Rough figures, taken from calculations and perturbed at random.

Approximate HSE06 predicts the (0/+) thermodynamic transition level above the valence band edge for scandium substituting for gallium complexed with the nitrogen self-interstitial in GaN to be 1.9 eV.
For a system consisting of WS2 on HgI2 (remark: this method failed a lab check: barrier for holes), the approximate r²SCAN+rVV10 with HSE06 band edges valence band lineup (bottom layer measured from the top layer) is -0.44 eV.
Next is N on O's site next to Sr on La's site in hexagonal La2O3 (P-3m1) (remark: the host may rearrange around N_O–Sr_La(0)), where approximate HSE06 puts the metastable (-/0) thermodynamic transition level below the conduction band edge at about 3.84 eV.
If you need the conduction band lineup (second layer measured from the first layer) for PbHfO3/CaZrO3 on CaZrO3(001) (remark: this method failed a lab check: barrier for electrons), approximate dielectric-dependent hybrid + spin-orbit coupling gives 1.70 eV.
Approximate r2SCAN interface segregation energy E_seg with respect to bulk Si for the Si/Si0.75Ge0.25(001) heterostructure with Bi replacing an interfacial Ge or Si atom (0.83×10¹⁴ per cm²) (remark: the alloy is an ordered stand-in): 0.0 eV.
Approximate r²SCAN+rVV10 interface separation energy for Cmcm Ta3N5(001) on P-3m1 Pr2O3(0001): about 1.7 J/m2.
The table lists the approximate r²SCAN+rVV10 with HSE06 band edges valence band lineup (bottom layer measured from the top layer) for a ZrSeS/MoSe2 heterobilayer (remark: this method failed a lab check: barrier for holes) as 0.41 eV.
The entry for S in Ir at 650 K records the approximate r2SCAN segregation energy at the most favourable site as -1.82 eV.
System: In replacing Ge or Si at the interface between Ge and the Si(001) substrate (1.69×10¹⁴ per cm²); functional: approximate r2SCAN; partitioning energy (bulk Ge minus bulk Si): -0.65 eV.
The E_bind (isolated defects minus complex) for neutral pair from neutral constituents for Si on Sc's site next to a vacancy of O in cubic Sc2O3 (Ia-3), according to approximate HSE06, is 0.97 eV.
System: Fm-3m Xe(111) covered by P3_121 Se(10-10); functional: approximate r²SCAN+rVV10 with HSE06 band edges; conduction band lineup (film measured from the substrate): -2.21 eV.
For the upper bound on the 3D migration barrier of Br migration by the interstitial mechanism in InGaZnO4 (P2/m, ordered crystalline, charge -1) (remark: r2SCAN's barrier changed by -0.40 eV from the smaller supercell to the larger, so it may not be converged in the cell's size; In r2SCAN another form that isn't compact lies up to 0.2 eV below the one that the barrier counts from), approximate r2SCAN yields 3.40 eV.
With the approximate HSE06 functional, the Em in the (0 0 1) plane for Sn(i) diffusion in BN (P6_3/mmc, hexagonal, hexagonal, 2+ charge state) works out to 0.1 eV.
For a system consisting of Immm V3B4(001) on P4_2/mnm TiO2(100) (remark: this method failed a lab check: a barrier's change between two metals on one substrate), the approximate r²SCAN+rVV10 with HSE06 band edges barrier height ΦBn is about 0.2 eV.
Applied to Cd in place of Al or Ga at the interface of AlN on GaN(0001) (2.85×10¹⁴ per cm²), approximate r2SCAN gives the E(dopant in AlN) − E(dopant in GaN) as 0.07 eV.
